Surrogate-model predictions for possibly hypothetical materials.

Calculations on a substitutional indium impurity at the silicon site (InSi) in SiSe₂ (Ibam) with ML-r2SCAN+rVV10 with HSE06 band edges (remark: further charges may be stable) yield a (1−/0) acceptor level above the valence band of 0.78 eV.